## junction between CdS0.375Se0.625 and MgS (substrate: InP(110))
ML-HSE06 with spin–orbit coupling results
remark: this method failed a lab check
valence band lineup (first layer measured from the second layer): 1.2 eV

## junction between In0.1875Al0.8125As0.0625P0.9375 and AlAs (substrate: AlAs(001))
ML-HSE06 with spin–orbit coupling results
remark: this method failed a lab check
conduction band lineup (second layer measured from the first layer): 0.3 eV

## orthorhombic AlMg6Y (Amm2)
ML-r²SCAN results
estimated E_gap: 0.0 eV

## triclinic C10H8FNO4 (P-1)
ML-r2SCAN+rVV10 results
estimated E_gap: 2.7 eV

## orthorhombic MnLuSi2 (Cmcm)
ML-r²SCAN results
bulk modulus B: 104 GPa

## orthorhombic YSbSe3 (Pnma), neutral vacancy on the selenium sublattice (V_Se), Se-rich limit
ML-r2SCAN+D4 results
E_form: 2.1 eV

## rhombohedral ZrTl2I6 (R-3)
ML-r2SCAN+rVV10 results
CBM effective mass: 1.8 m_e

## beta-calcium metaphosphate
ML-r²SCAN results
G: 31 GPa

## Ge24S32Se37Sn7 glass
ML-r2SCAN+rVV10 results
remark: a learned potential made the glass
density: 3.7 g/cm^3

## ZnCo2Se4 (Fd-3m), Co on Zn's site, in the growth that favours it most
ML-r2SCAN with HSE06 band edges results
remark: further charges may be stable
defect formation energy at mid-gap: 0.1 eV

## face-centered cubic metallic rhodium, dilute solid solution of tungsten
ML-r²SCAN results
enthalpy of solution from the pure element: -1.1 eV

## Si0.56Ta0.32Al0.12O2.1 glass
ML-r²SCAN results
remark: a learned potential made the glass
energy of formation: -2.9 eV atom⁻¹

## orthorhombic iridium sesquisulfide (Pbcn), nitrogen dopant on a sulfur site (N_S)
ML-HSE results
remark: further charges may be stable
(0/−1) CTL above the VBM: 0.3 eV

## monoclinic Na3Mn4As6Pb6S3 (C2/m)
ML-r2SCAN+rVV10 results
plasma frequency: 1.5 eV

## monoclinic Ni2Gd2O5 (P2_1/c)
ML-r2SCAN+U results
CBM effective mass: 4 m_e

## KTa0.25Nb0.75O3/Ca0.5Pb0.5Zr0.5Sn0.5O3 on BaSnO3(001)
an ML model of a dielectric-dependent hybrid with spin–orbit coupling results
remark: this method failed a lab check
conduction band lineup (second layer measured from the first layer): 2.2 eV

## Si0.93Mg0.07OxNy glass (N/(N+O) = 0.48)
ML-r2SCAN+rVV10 results
remark: a learned potential made the glass
elastic modulus: 157 GPa

## monoclinic Pd3Ca2O8 (C2/m)
ML-r²SCAN results
G: 46 GPa

## Y5BiP6 (C2/m)
ML-HSEsol results
optical dielectric constant: 13

## Be3Bi–SiO2 interface
ML-r²SCAN results
remark: a learned potential made the glass; this method failed a lab check
Φm,eff: 3.9 eV

## glassy B23Co62Ta15
ML-r²SCAN results
remark: a learned potential made the glass; the modulus is about 15% above a fully relaxed glass's
elastic modulus: 203 GPa

## cubic Ni3Sb4 (Fd-3m)
ML-r²SCAN results
estimated E_gap: 0.0 eV

## S43Si36Te21 glass
ML-r²SCAN results
remark: a learned potential made the glass
static dielectric constant: 6.2

## monoclinic Hg3ZnBa4Sb4H4 (C2)
ML-r2SCAN+rVV10 results
CBM effective mass: 0.26 m_e